Machine-learning estimates, not calculations

Formula; Theory; Remark; Work of separation (WoS) [J/m2]
Ir(001) on NbB(010) (CrB structure); estimated r2SCAN+rVV10; this method has passed no lab check, and failed one on pairs that react; 5.87